{"compound": "Sc4V5FeSn4Rh5", "space_group": "C2", "system": "neutral Rh vacancy, Rh-rich", "method": "ML-r2SCAN", "formation energy E_f [eV]": 2.20}
{"compound": "Na9O3(PO4)", "space_group": "I4/m", "system": "neutral O vacancy, O-rich", "method": "ML-r²SCAN+U", "formation energy E_f [eV]": 4.22}
{"compound": "Pd2ZrO", "space_group": "Cmmm, No. 65", "system": "neutral V_{Zr}, Zr-rich", "method": "ML-r2SCAN", "formation energy E_f [eV]": 4.53}
{"compound": "Hf2N2Se", "space_group": "P-3m1, No. 164", "system": "neutral V_{N}, N-rich", "method": "ML-r2SCAN", "formation energy E_f [eV]": 3.52}
{"compound": "Ba2CaFeO3S", "space_group": "P4/nmm", "system": "neutral Ba vacancy, Ba-rich", "method": "ML-r2SCAN", "formation energy E_f [eV]": 4.00}
{"compound": "Bi4Al2Ni3Rh3", "space_group": "C2/m, No. 12", "system": "neutral V_{Ni}, Ni-rich", "method": "ML-r²SCAN+rVV10", "formation energy E_f [eV]": 0.38}
{"compound": "Hg2GeSiAs4", "space_group": "I-4, No. 82", "system": "neutral V_{Hg}, Hg-rich", "method": "ML-r²SCAN+rVV10", "formation energy E_f [eV]": 1.02}
{"compound": "Pd3RhTe8", "space_group": "C2/m", "system": "neutral Pd vacancy, Pd-rich", "method": "ML-r2SCAN", "formation energy E_f [eV]": 1.86}
{"compound": "Cu2MgSiTe4", "space_group": "Pmn21", "system": "neutral Te vacancy, Te-rich", "method": "ML-r²SCAN+rVV10", "formation energy E_f [eV]": 2.54}
{"compound": "CrTaSbS6", "space_group": "P2_12_12, No. 18", "system": "neutral V_{Ta}, Ta-rich", "method": "ML-r²SCAN+rVV10", "formation energy E_f [eV]": 5.82}
{"compound": "ZnCd7S8", "space_group": "F-43m, No. 216", "system": "neutral V_{Zn}, Zn-rich", "method": "ML-r²SCAN+rVV10", "formation energy E_f [eV]": 4.70}
{"compound": "Y3ON", "space_group": "R3c", "system": "neutral N vacancy, N-rich", "method": "ML-r2SCAN", "formation energy E_f [eV]": 4.35}
{"compound": "SnGa4Sb2Se", "space_group": "I-42m, No. 121", "system": "neutral V_{Sn}, Sn-rich", "method": "ML-r2SCAN", "formation energy E_f [eV]": 2.09}
{"compound": "Ti2CsSbO6", "space_group": "P6_3, No. 173", "system": "neutral V_{Sb}, Sb-rich", "method": "ML-r2SCAN", "formation energy E_f [eV]": 5.08}
{"compound": "TaMgLi3O5", "space_group": "P-1, No. 2", "system": "neutral V_{O}, O-rich", "method": "ML-r2SCAN", "formation energy E_f [eV]": 6.95}
{"compound": "LiErW2O8", "space_group": "P2/c", "system": "neutral O vacancy, O-rich", "method": "ML-r2SCAN", "formation energy E_f [eV]": 5.25}
{"compound": "Hf3GeO8", "space_group": "Immm", "system": "neutral O vacancy, O-rich", "method": "ML-r2SCAN", "formation energy E_f [eV]": 5.14}
{"compound": "Pb2Tl2Se3", "space_group": "I2_13, No. 199", "system": "neutral V_{Se}, Se-rich", "method": "ML-r²SCAN+rVV10", "formation energy E_f [eV]": 2.14}
{"compound": "Au4ZrY", "space_group": "P4/mmm, No. 123", "system": "neutral V_{Zr}, Zr-rich", "method": "ML-r2SCAN", "formation energy E_f [eV]": 2.47}
{"compound": "CaSr5S6", "space_group": "C2/m, No. 12", "system": "neutral V_{Sr}, Sr-rich", "method": "ML-r²SCAN+rVV10", "formation energy E_f [eV]": 7.95}
{"compound": "Y6Ge2As3Se", "space_group": "C2/m, No. 12", "system": "neutral V_{Se}, Se-rich", "method": "ML-r²SCAN+D4", "formation energy E_f [eV]": 5.05}
{"compound": "Mn2SiNi2Sn4Au3", "space_group": "I-43m", "system": "neutral Mn vacancy, Mn-rich", "method": "ML-r2SCAN", "formation energy E_f [eV]": 0.60}
{"compound": "Au3Cu12Ni", "space_group": "P4/mmm, No. 123", "system": "neutral V_{Au}, Au-rich", "method": "ML-r2SCAN", "formation energy E_f [eV]": 1.39}
{"compound": "Sc6Al9Ru5W4C4", "space_group": "Pmmn", "system": "neutral Al vacancy, Al-rich", "method": "ML-r2SCAN", "formation energy E_f [eV]": 2.46}
{"compound": "U2Na5S4ICl8", "space_group": "Immm, No. 71", "system": "neutral V_{Na}, Na-rich", "method": "ML-r²SCAN+rVV10", "formation energy E_f [eV]": 3.52}
{"compound": "LiPa3O8", "space_group": "I4/mmm", "system": "neutral O vacancy, O-rich", "method": "ML-r2SCAN", "formation energy E_f [eV]": 5.44}
{"compound": "Ca3SbCl3", "space_group": "Pm-3m, No. 221", "system": "neutral V_{Cl}, Cl-rich", "method": "ML-r²SCAN+rVV10", "formation energy E_f [eV]": 4.81}
{"compound": "Al2V2CrB2W2", "space_group": "C2/m, No. 12", "system": "neutral v_{B}, B-rich", "method": "ML-r2SCAN", "formation energy E_f [eV]": 2.52}
{"compound": "SrYCu10", "space_group": "Pmmm", "system": "neutral Y vacancy, Y-rich", "method": "ML-r2SCAN", "formation energy E_f [eV]": 2.96}
{"compound": "Bi8BaK7O24", "space_group": "Pm-3m, No. 221", "system": "neutral V_{O}, O-rich", "method": "ML-r2SCAN", "formation energy E_f [eV]": 0.39}
{"compound": "Pd3Ta2S8", "space_group": "Pbam, No. 55", "system": "neutral V_{S}, S-rich", "method": "ML-r2SCAN", "formation energy E_f [eV]": 2.14}
{"compound": "Sc4MgOs5", "space_group": "P4/mmm", "system": "neutral Sc vacancy, Sc-rich", "method": "ML-r2SCAN", "formation energy E_f [eV]": 4.03}